compound, symmetry, theory, direct contribution to the absorption coefficient at 589 nm [per μm]
LiRhV2O7, P21, ML-r2SCAN shifted to the HSE06 gap, 0.0
C26H42Cl4As4O, P1, ML-r2SCAN+rVV10 shifted to the HSE06 gap, 0.0
strontium copper manganese oxide SrCuMn2O5, P2/c, ML-r2SCAN+U shifted to the HSE06 gap, 0.0
Cu1 F14 Mg1 Mn2 Sr2, P-1, ML-r2SCAN+U shifted to the HSE06 gap, 0.0
Ba1 Ga1 O9 Sc2 Ta1, P2/m, ML-r2SCAN shifted to the HSE06 gap, 0.0
Tl2UPu2S6, C2/m, ML-r2SCAN+rVV10 shifted to the HSE06 gap, 1.0
potassium chromium fluoride K3CrF6, P21/c, ML-r2SCAN+U shifted to the HSE06 gap, 0.0
copper iron indium oxide Cu2FeInO4, P-1, ML-r2SCAN+U shifted to the HSE06 gap, 2.6